Machine-learning estimates, not calculations

## Pt₃Sn(111)/ScPO₄(100) interface
estimated r²SCAN+rVV10 results
remark: this method failed a lab check: a work of adhesion's change between two substrates
ideal work of separation: 0.5 J m⁻²

## Pm-3m LaZn(111) on Pm-3m HoHg(110)
estimated r²SCAN+rVV10 results
ideal work of separation: 2 J m⁻²